Estimated by a model fitted to DFT

Within surrogate HSE06, the fluorine–fluorine complex (F(C)–F(C)) in 4H-silicon carbide (P63mc) (remark: shallow levels aren't counted) is found to have an ε(+4/+2) − E_v of 0.7 eV. Within estimated HSE06, Al on O's site next to a vacancy of O in alpha-Al2O3 (R-3c) is found to have a pairing energy (positive if bound) for Fermi level in the middle of the gap of 1.84 eV. F on O's site next to Nb on Hf's site in monoclinic HfO2 (P21/c) was studied in ML-predicted HSE06, where its pairing energy (positive if bound) for F(O)^• + Nb(Hf)^• → (F(O)-Nb(Hf))^•• equals -0.31 eV. Ba on Zr's site next to Na on Zr's site in monoclinic ZrO2 (P21/c) was studied in estimated HSE06 (remark: shallow levels aren't counted), where its ε(+1/0) − E_v equals 0.71 eV.